Surrogate-model predictions

{"formula": "Pnma ZrGe(001) on P-3m1 Ti2O(01-11)", "xc": "ML-estimated r2SCAN+rVV10", "work of interfacial separation [J m⁻²]": 2.62}
{"formula": "Ta3Al2C (100) (P4132) deposited on ZrSiSe (001) (P4/nmm)", "xc": "ML-estimated r2SCAN+rVV10", "work of interfacial separation [J m⁻²]": 1.64}